- Sc₂NbN₃ [C2/m, monoclinic], migration of the N interstitial, path: the easiest: ML-r2SCAN on a learned potential's paths migration barrier 1.3 eV